Output of a DFT surrogate for known or invented materials:

## CsLi2 (P6/mmm)
ML-r2SCAN meta-GGA results
permittivity at 633 nm (ε2): 2.4

## Ba2Pd3IrSe4 (P-4m2)
ML-r2SCAN meta-GGA results
permittivity at 633 nm (ε2): 8.5

## Ca4Co3Ga (Pmm2)
ML-r2SCAN meta-GGA results
permittivity at 633 nm (ε2): 14.9

## La2RhPt4Zn3 (P-4m2)
ML-r2SCAN meta-GGA results
permittivity at 633 nm (ε2): 19.4

## Au3IrLi8 (C2/m)
ML-r²SCAN+rVV10 results
permittivity at 633 nm (ε2): 15.0

## Cu3Zn4Al (C2/m)
ML-r2SCAN meta-GGA results
permittivity at 633 nm (ε2): 30.4

## MoAlGe (P3212)
ML-r2SCAN meta-GGA results
permittivity at 633 nm (ε2): 15.7

## CuPdSe3 (C2/m)
ML-r2SCAN meta-GGA results
permittivity at 633 nm (ε2): 20.1

## Ag2InAl2 (P21/m)
ML-r2SCAN meta-GGA results
permittivity at 633 nm (ε2): 26.8

## Mg8Pt2Sn (C2/m)
ML-r2SCAN meta-GGA results
permittivity at 633 nm (ε2): 21.6

## Hf10AlV4Zn (I4/mmm)
ML-r2SCAN meta-GGA results
permittivity at 633 nm (ε2): 20.9

## Mg3Be16Cu3Si2 (Cc)
ML-r2SCAN meta-GGA results
permittivity at 633 nm (ε2): 24.4

## Pd3Co2Ga2 (C2/m)
ML-r2SCAN meta-GGA results
permittivity at 633 nm (ε2): 18.4

## LaRh4Ga4 (P42/nmc)
ML-r2SCAN meta-GGA results
permittivity at 633 nm (ε2): 20.3

## Sc5Ga4Ni15B6 (Pm-3m)
ML-r2SCAN meta-GGA results
permittivity at 633 nm (ε2): 15.8

## Mn3Ru13 (Amm2)
ML-r2SCAN meta-GGA results
permittivity at 633 nm (ε2): 45.3

## Co2In2F7 (C2/m)
ML-r2SCAN meta-GGA results
permittivity at 633 nm (ε2): 0.9

## Ba4SiAg9AsPd2 (Imm2)
ML-r2SCAN meta-GGA results
permittivity at 633 nm (ε2): 14.7

## Cu4Zn (Amm2)
ML-r2SCAN meta-GGA results
permittivity at 633 nm (ε2): 5.5

## LiTe2 (P-3m1)
ML-r²SCAN+rVV10 results
permittivity at 633 nm (ε2): 2.2

## Hf17Pd6Cu2 (I4/mmm)
ML-r2SCAN meta-GGA results
permittivity at 633 nm (ε2): 23.9

## Zr3ZnPd2 (Cmmm)
ML-r2SCAN meta-GGA results
permittivity at 633 nm (ε2): 15.3

## Ba4NiZr3 (Pmm2)
ML-r2SCAN meta-GGA results
permittivity at 633 nm (ε2): 14.8

## Sc10N3Bi4 (I4/mmm)
ML-r2SCAN meta-GGA results
permittivity at 633 nm (ε2): 6.5

## Pd6LiAu (I4/mmm)
ML-r2SCAN meta-GGA results
permittivity at 633 nm (ε2): 17.6

## Nb12Ga5Si3Ge2 (Pmmm)
ML-r2SCAN meta-GGA results
permittivity at 633 nm (ε2): 22.6

## BaMg4Al4SiIr3 (P-6m2)
ML-r2SCAN meta-GGA results
permittivity at 633 nm (ε2): 14.5

## La2Pd4ZnSn3 (P-4m2)
ML-r2SCAN meta-GGA results
permittivity at 633 nm (ε2): 12.4

## Li2La9Cu3Si7Ni3 (R-3m)
ML-r2SCAN meta-GGA results
permittivity at 633 nm (ε2): 18.2

## ThNi7Ir2Rh3 (P-31m)
ML-r2SCAN meta-GGA results
permittivity at 633 nm (ε2): 26.9

## Ba4Mg2Si3Ni2Pt (Pm)
ML-r2SCAN meta-GGA results
permittivity at 633 nm (ε2): 12.2

## BaPtRhIn (R3m)
ML-r2SCAN meta-GGA results
permittivity at 633 nm (ε2): 12.9